amorphous Y48B28Zn24 oxide was studied in ML-r²SCAN+rVV10 (remark: a learned potential made the glass), where its Young's modulus equals 96 GPa. aluminum germanium oxide glass (Ge/(Al+Ge) = 0.48) was studied in ML-r²SCAN+rVV10 (remark: a learned potential made the glass), where its Young's modulus equals 105 GPa. Within ML-r²SCAN+rVV10, tantalum zirconium aluminum silicon oxide glass (Zr/(Ta+Zr+Al+Si) = 0.16, Al/(Ta+Zr+Al+Si) = 0.14, Si/(Ta+Zr+Al+Si) = 0.04) (remark: a learned potential made the glass) is found to have a Young's modulus of 98 GPa. Within ML-r²SCAN+rVV10, hafnium silicon titanium oxide glass (Hf₀.₇₂Si₀.₁₉Ti₀.₀₉O₂) (remark: a learned potential made the glass) is found to have a Young's modulus of 126 GPa. Te-Ge-P-As glass (20 at.% Ge, 18 at.% P and 15 at.% As, balance Te) was studied in ML-r²SCAN+rVV10 (remark: a learned potential made the glass), where its Young's modulus equals 24.6 GPa. Within ML-r²SCAN+rVV10, zirconium potassium oxide glass (Zr₀.₉₂K₀.₀₈O₁.₈₈) (remark: a learned potential made the glass) is found to have a Young's modulus of 127 GPa. W-Zr-N glass (21 at.% Zr and 8 at.% N, balance W) was studied in ML-r2SCAN meta-GGA (remark: a learned potential made the glass; the modulus is about 15% above a fully relaxed glass's), where its Young's modulus equals 178 GPa. Within ML-r²SCAN+rVV10, amorphous Ti67Fe27Al6 oxide (remark: a learned potential made the glass) is found to have a Young's modulus of 118 GPa. Within ML-r²SCAN+rVV10, barium silicon boron oxide glass (Si/(Ba+Si+B) = 0.4, B/(Ba+Si+B) = 0.1) (remark: a learned potential made the glass) is found to have a Young's modulus of 47.6 GPa. C-Nb glass (37 at.% Nb, balance C, 2.412 g/cm3) was studied in ML-r²SCAN+rVV10 (remark: a learned potential made the glass), where its Young's modulus equals 238 GPa. Within ML-r²SCAN+rVV10, amorphous Al48Si43Cu9 oxynitride with 60% N (remark: a learned potential made the glass) is found to have a Young's modulus of 191 GPa. amorphous Fe79B16Co5 was studied in ML-r2SCAN meta-GGA (remark: a learned potential made the glass; the modulus is about 15% above a fully relaxed glass's), where its Young's modulus equals 167 GPa. Within ML-r²SCAN+rVV10, amorphous Si85Mo15 oxide (remark: a learned potential made the glass) is found to have a Young's modulus of 60 GPa. Te-S-Zn glass (18 at.% S and 4 at.% Zn, balance Te) was studied in ML-r²SCAN+rVV10 (remark: a learned potential made the glass), where its Young's modulus equals 19.3 GPa. Within ML-r²SCAN+rVV10, amorphous Zn48In23Ga21Al8 oxide (remark: a learned potential made the glass) is found to have a Young's modulus of 101 GPa. Within ML-r²SCAN+rVV10, amorphous Hf61N39 oxide (remark: a learned potential made the glass) is found to have a Young's modulus of 107 GPa. tellurium zinc zirconium oxide glass (Zn/(Te+Zn+Zr) = 0.37, Zr/(Te+Zn+Zr) = 0.15) was studied in ML-r²SCAN+rVV10 (remark: a learned potential made the glass), where its Young's modulus equals 60 GPa. Within ML-r²SCAN+rVV10, AlMgYON glass (21.9 at.% Al, 18 at.% Mg, 8.8 at.% Y, 25.6 at.% O and 25.6 at.% N) (remark: a learned potential made the glass) is found to have a Young's modulus of 144 GPa. Within ML-r²SCAN+rVV10, C-H-Ta glass (38 at.% H and 11 at.% Ta, balance C, 2.274 g/cm3) (remark: a learned potential made the glass) is found to have a Young's modulus of 230 GPa. Within ML-r²SCAN+rVV10, C-H-Si-O glass (25 at.% H, 23 at.% Si and 14 at.% O, balance C, 1.880 g/cm3) (remark: a learned potential made the glass) is found to have a Young's modulus of 81 GPa. Within ML-r²SCAN+rVV10, amorphous Ge52Si30Bi12Hf6 oxide (remark: a learned potential made the glass) is found to have a Young's modulus of 50.9 GPa. Within ML-r²SCAN+rVV10, calcium zirconium oxide glass (Ca₀.₉₁Zr₀.₀₉O₁.₀₉) (remark: a learned potential made the glass) is found to have a Young's modulus of 73 GPa. W-Si-Ti-B glass (18 at.% Si, 13 at.% Ti and 8 at.% B, balance W) was studied in ML-r2SCAN meta-GGA (remark: a learned potential made the glass; the modulus is about 15% above a fully relaxed glass's), where its Young's modulus equals 224 GPa. Within ML-r2SCAN meta-GGA, Cu-Ta glass (33 at.% Ta, balance Cu) (remark: a learned potential made the glass; the modulus is about 15% above a fully relaxed glass's) is found to have a Young's modulus of 118 GPa.